Machine-learning estimates, not calculations

With ML-HSE06, we obtain for F_S–Al_Zn in zinc blende ZnS (remark: shallow levels aren't counted) a trap depth Ec − Et (+2/0) of 1.27 eV.
With ML-predicted HSE06, we obtain for F_i–B_In in bixbyite In2O3 (Ia-3) an E_bind (energy released on pairing) for B_In⁺¹ + F_i⁰ → (B_In-F_i)⁺¹ of 0.86 eV.